Estimated by a model fitted to DFT

Compound, Space group, Case, Theory, Result
alpha-aluminum oxide, R-3c, substitutional Nb impurity at the Al site neighboring a substitutional Se impurity at the O site, ML-predicted hybrid DFT (HSE06), "E_bind (neutral defects, positive = bound) 0.57 eV"
4H-silicon carbide, -, substitutional Cl impurity at the C site neighboring a substitutional Sc impurity at the C site, surrogate hybrid DFT (HSE06), "E_bind (Cl_C⁺ + Sc_C⁻ ⇌ (Cl_C–Sc_C)⁰, positive = bound) 0.98 eV"
wurtzite aluminum nitride, P6_3mc, substitutional In impurity at the Al site neighboring a substitutional Y impurity at the Al site, ML-estimated hybrid DFT (HSE06), "E_bind (In_Al⁰ + Y_Al⁺ ⇌ (In_Al–Y_Al)⁺, positive = bound) -0.07 eV"
cubic diamond (carbon), -, Pt at a substitutional site neighboring the K interstitial, ML-estimated hybrid DFT (HSE06), "E_bind (neutral defects, positive = bound) 4.27 eV"
ferroelectric orthorhombic hafnia, -, substitutional Cd impurity at the Hf site neighboring a substitutional Ta impurity at the Hf site, estimated hybrid DFT (HSE06), "E_bind (neutral defects, positive = bound) 4.02 eV"
alpha-stannous oxide, -, substitutional Al impurity at the Sn site neighboring a substitutional C impurity at the O site, estimated hybrid DFT (HSE06), "E_bind (Al_Sn⁻ + C_O⁴⁺ ⇌ (Al_Sn–C_O)³⁺, positive = bound) 2.07 eV"
diamond cubic Si, Fd-3m, interstitial F next to interstitial Na, ML-predicted hybrid DFT (HSE06), "E_bind (neutral defects, positive = bound) 1.5 eV"
hafnium orthosilicate, I4_1/amd, substitutional Zn impurity at the Hf site neighboring the Ni interstitial, ML-hybrid DFT (HSE06), "E_bind (Fermi level at the valence band maximum, positive = bound) 1.37 eV"
beta-Si3N4, P63/m, C on N's site next to Se on N's site, surrogate hybrid DFT (HSE06), "E_bind (neutral defects, positive = bound) 3.61 eV"
rutile GeO2, P42/mnm, W on Ge's site next to interstitial H, ML-predicted hybrid DFT (HSE06), "E_bind (Fermi level at the valence band maximum, positive = bound) -0.6 eV"
zincblende zinc sulphide, F-43m, substitutional Hf impurity at the Zn site neighboring the Cr interstitial, surrogate hybrid DFT (HSE06), "E_bind (Hf_Zn⁰ + Cr_i⁰ ⇌ (Hf_Zn–Cr_i)⁰, positive = bound) 0.85 eV"
wurtzite gallium(III) nitride, -, substitutional Hf impurity at the Ga site neighboring a substitutional La impurity at the Ga site, ML-hybrid DFT (HSE06), "E_bind (Hf_Ga⁺ + La_Ga⁰ ⇌ (Hf_Ga–La_Ga)⁺, positive = bound) 0.12 eV"
monoclinic zirconium dioxide, P2_1/c, H interstitial neighboring the Ni interstitial, surrogate hybrid DFT (HSE06), "E_bind (Fermi level at the host's own trapped hole's level, positive = bound) -0.88 eV"
cubic Y2O3, Ia-3, As on Y's site next to a vacancy of Y, surrogate hybrid DFT (HSE06), "E_bind (As_Y²⁺ + V_Y⁰ ⇌ (As_Y–V_Y)²⁺, positive = bound) 1.22 eV"
monoclinic gallium(III) oxide, -, substitutional Cl impurity at the O site neighboring a substitutional Sr impurity at the Ga site, surrogate hybrid DFT (HSE06), "E_bind (neutral defects, positive = bound) 3.83 eV"
IGZO, P2/m, "substitutional K impurity at the Ga site neighboring Zn on the O site, ordered alloy", surrogate hybrid DFT (HSE06), "E_bind (K_Ga⁻ + Zn_O²⁺ ⇌ (K_Ga–Zn_O)⁺, positive = bound) 3.49 eV"
wurtzite zinc(II) oxide, P6_3mc, substitutional C impurity at the O site neighboring a substitutional F impurity at the O site, surrogate hybrid DFT (HSE06), "E_bind (C_O²⁺ + F_O⁺ ⇌ (C_O–F_O)³⁺, positive = bound) -0.68 eV"
zincblende gallium(III) arsenide, F-43m, F interstitial neighboring the Mn interstitial, estimated hybrid DFT (HSE06), "E_bind (F_i⁻ + Mn_i⁰ ⇌ (F_i–Mn_i)⁻, positive = bound) 0.33 eV"
ordered Hf0.5Zr0.5O2, Pc, "F interstitial neighboring the Fe interstitial, ordered alloy", ML-estimated hybrid DFT (HSE06), "E_bind (Fermi level in the middle of the gap, positive = bound) 0.43 eV"